Properties predicted by machine learning for real and hypothetical materials:

Zr4Tl4C3 in R-3m by ML-r2SCAN meta-GGA → bulk resistivity at room temperature 21.3 uOhm cm
triclinic Mn1 P5 Si1 in P1 by ML-r2SCAN meta-GGA → electron effective mass 1.05 m_e
triclinic CaGe2O5, Gd-on-Ca substitution (Gd(Ca)) by ML-HSE06 hybrid DFT (remark: further charges may be stable; 4f levels left out) → (0/+) donor level above the valence band 4.62 eV
hexagonal Mn1 Y1 Zn4 (21-30) in P-6m2 by ML-DFT (PBEsol) → electron work function 3.99 eV
triclinic ordered Ba0.5Sr0.5Sc2P4O14 in P-1, neutral O vacancy defect (Vac(O)), O-rich by ML-r2SCAN meta-GGA → formation energy 4.44 eV
a-SiO2-ZrO2-Ta2O5-Al2O3 (molar ratio 40.5:36.8:16.6:6.1) by ML-r2SCAN+rVV10 (remark: a learned potential made the glass) → formation energy relative to the pure elements -3.18 eV/atom
Ca(111) in contact with MoB(112) by ML-r2SCAN+rVV10 (remark: this method failed a lab check) → work of separation (WoS) 2.41 J m⁻²
MoSnS3 in Pnma, S vacancy by ML-HSE06 hybrid DFT (remark: further charges may be stable) → (0/+) donor level above the valence band 0.45 eV
Pm-3n Mo3Si(110) on R3c BiFeO3(11-20) by ML-r2SCAN+rVV10 with HSE06 band edges (remark: this method failed a lab check) → electron Schottky barrier 1.18 eV
tetragonal Ga5 Hf2 Mn1 Zn5 in P4/mmm by ML-r2SCAN meta-GGA → bulk resistivity at room temperature 22.5 uOhm cm
monolayer PtTe2 on ZrTe2 by ML-r2SCAN+rVV10 → energy per unit area to separate the interface into unrelaxed slabs 0.26 J m⁻²
Al8Ga3Mo3Ir2Pd18 in P1 by ML-r2SCAN meta-GGA → shear modulus 65 GPa
BaSe(100) deposited on Gd3NbO7(111) by ML-r2SCAN+rVV10 with HSE06 band edges (remark: 4f levels left out) → valence-band edge of the film above that of the substrate 1.57 eV
Th2N2Te(101) deposited on GeSb2Te4(0001) by ML-r2SCAN+rVV10 with HSE06 band edges → valence-band edge of the film above that of the substrate 0.44 eV
Al3Sc(111) in contact with C-ended MoC(0001) by ML-r2SCAN+rVV10 (remark: this method failed a lab check) → work of separation (WoS) 5.42 J m⁻²
monoclinic C1 Nb8 in P2_1/m by ML-r2SCAN meta-GGA → formation energy from the elements -0.15 eV/atom